Machine-learning estimates, not calculations

Fm-3m NdTe (100) on Pnma ThSe2 (001); ML-r2SCAN+rVV10 (remark: this method failed a lab check: work of separation); work of separation: 0.9 J/m²